A fitted model's guesses for known or invented materials.

When a neutral Sb-site vacancy in BiSbS3 [P2/m, monoclinic] (Sb-rich chemical potentials) is calculated with ML-r2SCAN+rVV10, the ΔEf is 2.23 eV.

We ran ML-r2SCAN+U on a neutral O-site vacancy in zinc ferrite [Imma, orthorhombic] (O-rich chemical potentials) and found that its ΔEf is 4.02 eV.

When a neutral O vacancy in S2(PO4)(P2O7) [C2/c] (O-rich) is calculated with ML-r2SCAN+U, the ΔEf is 1.90 eV.

We ran ML-r2SCAN on a neutral Sr-site vacancy in SrPd2Sb2 [P21/m, monoclinic] (Sr-rich chemical potentials) and found that its ΔEf is 3.72 eV.

We ran ML-r2SCAN on a neutral O-site vacancy in CsKTaMoO6 [Fm-3m, cubic] (O-rich chemical potentials) and found that its ΔEf is 5.34 eV.

When a neutral Sc-site vacancy in Sc11Ga7Ag2O28 [Cm, monoclinic] (Sc-rich chemical potentials) is calculated with ML-r2SCAN, the ΔEf is 10.34 eV.

We ran ML-r2SCAN on a neutral Cu-site vacancy in TiPt2Cu [I4/mmm, tetragonal] (Cu-rich chemical potentials) and found that its ΔEf is 1.18 eV.

When a neutral Pt-site vacancy in PdPt9Al2 [P4/mmm, tetragonal] (Pt-rich chemical potentials) is calculated with ML-r2SCAN, the ΔEf is 0.89 eV.

We ran ML-r2SCAN+rVV10 on a neutral Np-site vacancy in Tl2NpSnS4 [P2/m, monoclinic] (Np-rich chemical potentials) and found that its ΔEf is 5.83 eV.

When a neutral N-site vacancy in Pu4Cr2InN5 [Cmcm, orthorhombic] (N-rich chemical potentials) is calculated with ML-r2SCAN, the ΔEf is 2.70 eV.

We ran ML-r2SCAN on a neutral Ge vacancy in Y2ZnGeO6 [C2] (Ge-rich) and found that its ΔEf is 9.01 eV.

We ran ML-r2SCAN+rVV10 on a neutral Te-site vacancy in Y2TeO6 [P321, trigonal] (Te-rich chemical potentials) and found that its ΔEf is 11.39 eV.